Ag1 Bi1 Mo1 O8 W1 (I-4, no. 82) / ML-r2SCAN shifted to the HSE06 gap / reciprocal dispersive power: 19.3